## orthorhombic LiHf2Nb6N9 (#21)
ML-r2SCAN results
bulk modulus: 294 GPa

## Si–Si0.9Zr0.1O1.71N0.19 interface
ML-r2SCAN with hybrid band edges results
remark: a learned potential made the glass; this method failed a lab check
electron barrier: 2.60 eV